Estimates, from a fitted model

# ML-estimated bulk modulus [GPa]; ML-estimated Debye temperature [K]; ML-estimated indentation hardness [gigapascals]; ML-estimated melting point [K]
Ca₂TiTe₄ 32 187 1.77 1300
Dy₄GeMg 55 231 2.89 1400
ScCF₄ 34 337 2.69 850
Fe₂Pt 170 290 2.90 1700
Mn₄P₆OS₁₂ 27 247 2.11 880
Li₅Si₃ (P6₃/mcm) 39 547 3.77 1100
SrPdO2 (R-3m) 100 372 6.8 1700
Mo₀.₉Ta₀.₁ 260 430 3.97 2800
CeAu₂Ga₂ 100 203 3.37 1300
Li₂S₀.₈Se₀.₂ 39 529 2.06 1500
Cs₀.₉₂K₀.₀₈Br 16 144 0.177 880
Hf3B4 220 561 22.9 2900
Zn₆Te₃Cl₂O₁₂ 51 288 3.44 1200
NaSr₃FeI₃F₂₄ 26 231 1.64 650
Pr2MgSn2 (P4/mbm) 57 253 3.05 1600
YRhO₃ 200 472 13.2 2000
TiBi (Fm-3m) 73 215 2.87 1400
Sn2CS 50 222 2.74 930
Sr2FeIrO6 170 380 9.0 1800
Tm₂Os₂S₇ (Fd-3m) 110 287 5.9 1600
LuAlAu₂ 120 172 3.44 1600
RhPr2Si3 100 359 6.2 1800
SmGeRh 110 287 5.4 1800
Tb₂Te₀.₀₉Se₂.₉₁ 71 236 2.82 1900